According to ML-r2SCAN+rVV10, Fd3̄m Si(110) with a Fd3̄m ZrW₂(100) overlayer, coincidence cell 3 (remark: this method failed a lab check) has a work of separation of 4.5 J/m².